According to ML-DFT-r2SCAN, CaBiO2I [Cmcm, no. 63] has a frequency of the highest phonon mode of 566 cm-1.
According to ML-DFT-r2SCAN, Zr3SiO8 [Pnma] has a vibrational free energy at 100 K of 77.7 meV/atom.
According to ML-DFT-r2SCAN, YGaOS2 [Pca21] (at 300 K) has a lattice thermal conductivity of 6.1 W/(m K).
At the ML-DFT-r2SCAN level, CaRhIrSi2 [I-4m2] shows a cohesive energy with SOC of 5.65 eV atom⁻¹.